# Approximate values from a learned model (not simulated directly)

compound	space group	system	functional	remark	result
Zn3HgTe2Se2	P-1	-	ML-r²SCAN+rVV10 shifted to the HSE06 gap	-	refractive index at 589 nm (along c) 3.2
La5Ge2Se2	P4122	-	ML-r2SCAN	-	cohesive energy with spin-orbit coupling 5.1 eV/atom
La7Al8In3Si8Pd9	Cm	-	ML-r2SCAN	-	absorption of a small sphere in water (400 to 700 nm) 14 μm²/μm³
BaMg2NiZn	P4/mmm	-	ML-r2SCAN	-	daylight through a 10 nm film 24 %
monoclinic ScSr2SbO6	-	-	ML-r²SCAN+SOC	-	r2SCAN gap with the coupling 4.6 eV
Li2Ni2N (lithium nickel nitride)	P4/mmm	-	ML-r2SCAN	-	reflectance (450 nm) 44 %
ordered In2.5Ga0.5Te2	I4/m	-	ML-r²SCAN+rVV10	-	states at Fermi level with spin-orbit coupling 0.33 per eV per atom
Y4H21Rh8	P-43m	-	ML-r2SCAN	-	states at Fermi level 0.19 per eV per atom
Na32Mn7PtO32 (sodium manganese platinum oxide)	P1	-	ML-r²SCAN+U	-	magnetisation 0.13 T
Au9Pd12Co6Zn3Al2	P-42_1m	-	ML-r2SCAN	-	elastic constant (C13) 147 GPa
Ir on 6H-SiC(000-1)	-	-	ML-r²SCAN with HSE06 band edges	this method failed a lab check	hole barrier 2.1 eV
DyCoSb2	P4/nmm	-	ML-r2SCAN	4f moments left out	log moment slope with log volume 1.3
ZrAsSi2O7	C2	-	ML-r²SCAN+U shifted to the HSE06 gap	-	direct absorption at 589 nm 0 per μm
RhGa6	P4/nbm	-	ML-r2SCAN	-	permittivity at 633 nm (ε2) 38
Na6GaGe2 (sodium gallium germanide)	C2/m	-	ML-HSE06	-	net moment 0.00 μB per atom
CsAlTlF7 (cesium aluminum thallium fluoride)	Fmm2	300 K	ML-r2SCAN	-	frequency below which heat is carried (50%) 56 cm-1
BaPbCl6 (barium lead chloride)	Cmc2_1	-	ML-r2SCAN	-	universal anisotropy index 0.8
lanthanum copper oxyselenide (102) (P4/nmm)/copper aluminum disulfide (110) (I-42d) junction	-	-	ML-r²SCAN+rVV10 with HSE06 band edges	-	conduction offset (film less substrate) 0.0 eV
RbSr2As3O10	P4/mmm	-	ML-r2SCAN	-	minimum lattice thermal conductivity 1.1 W/(m K)
CaZr4P6O24	C2/m	-	ML-r2SCAN	-	total infrared intensity 40413 km/mol
C12H15O2Se4Sb	P-1	-	ML-r²SCAN+rVV10	-	estimated least direct gap with spin-orbit coupling 2.1 eV
AlO2Ag	Cmc2_1	-	ML-r²SCAN+rVV10 shifted to the HSE06 gap	-	Abbe number 21
Mg10Ti3V2Ru9N6	P3m1	-	ML-r2SCAN	-	wavelength (dip in reflectance) 549 nm
PtGa9Al3Ti4Mg3	I4mm	-	ML-r2SCAN	-	Young's modulus 154 GPa